Surrogate-model predictions

Ti2GaN (0001)/MgAl2O4 (111) interface by estimated r²SCAN+rVV10 (remark: this method failed a lab check: work of separation) -> interface separation energy 3.1 J/m²
Cu3Al (100)/K2Te (111) interface by estimated r²SCAN+rVV10 (remark: this method failed a lab check: work of separation) -> interface separation energy 0.4 J/m²
ErAs (100)/ScPO4 (110) interface by estimated r²SCAN+rVV10 (remark: this method failed a lab check: work of separation) -> interface separation energy 0.7 J/m²
Sn (100)/Ge (100) interface by estimated r²SCAN+rVV10 (remark: this method failed a lab check: work of separation) -> interface separation energy 1.2 J/m²
Ca2Sn (100)/B (01-12) interface by estimated r²SCAN+rVV10 -> interface separation energy 2.3 J/m²
AlGaN2 (110) [wurtzite (10-10)]/4H SiC (10-10) interface by estimated r²SCAN+rVV10 -> interface separation energy 2.8 J/m²
I4/mcm Ir3Si(110) on C2/m Ni3Sn4(20-1) by estimated r²SCAN+rVV10 -> interface separation energy 3.7 J/m²
I-4 Cu2ZnSnS4(100) on Pna21 CdP2(110) by estimated r²SCAN+rVV10 -> interface separation energy 0.7 J/m²
P42/mnm RuO2(100) on F-43m BP(100) by estimated r²SCAN+rVV10 (remark: this method failed a lab check: work of separation) -> interface separation energy 3.6 J/m²
SiSe2 (010)/Ba2ZrO4 (001) interface by estimated r²SCAN+rVV10 -> interface separation energy 0.3 J/m²
RbYS2 (0001)/K2PdCl4 (100) interface by estimated r²SCAN+rVV10 -> interface separation energy 0.7 J/m²
Ta4AlC3 (0001)/YNiSb (100) interface by estimated r²SCAN+rVV10 (remark: this method failed a lab check: work of separation) -> interface separation energy 2.9 J/m²